Values estimated by a neural network for possibly hypothetical materials (not simulated directly):

According to ML-r2SCAN+rVV10 with HSE06 band edges, monolayer MoSi2N4 on Ni(111) (remark: this method failed a lab check) has a barrier height ΦBn of 0.23 eV.

According to ML-DFT-r2SCAN, amorphous Zr48Sc31Ba21 alloy (remark: a learned potential made the glass; the modulus is about 15% above a fully relaxed glass's) has a Young modulus of 32.6 GPa.

According to ML-r2SCAN with HSE06 band edges, a missing Cl atom in ClBiSe2 (R-3m) (remark: further charges may be stable) has a trap level Et − Ev (0/-) of 1.08 eV.

At the ML-DFT-HSE06 level, La2CuAu3 (P-6m2) shows a predicted E_gap of 0.00 eV.

According to ML-DFT-r2SCAN, amorphous Si67Co33 oxynitride with 49% N (remark: a learned potential made the glass) has a low-frequency dielectric constant of 8.4.

According to ML-DFT-r2SCAN, the (112) surface of Y4PS3 (I4/mmm) has a surface formation energy of 0.86 J m⁻².

At the ML-DFT-r2SCAN level, Co2Ge3Pd2F16 (P21) shows a total (electronic + ionic) dielectric constant of 6.31.

At the ML-DFT-r2SCAN level, one antimony and one lutetium atom with their lattice sites swapped in Lu3SbO7 (Cmcm) (charge: 0) shows an antisite pair formation energy (nearby sites) of 2.08 eV.